Estimated by a model fitted to DFT

Q: What does ML-HSE06 give for Zr on Si's site next to interstitial O in β-Si3N4 (space group P63/m)?
A: The binding energy (neutral defects, energy released on pairing) is 0.95 eV.

Q: What does estimated HSE06 give for Y migration by the interstitial mechanism in InP (space group F-43m) (zinc-blende, charge +3)?
A: The migration barrier is 1.68 eV.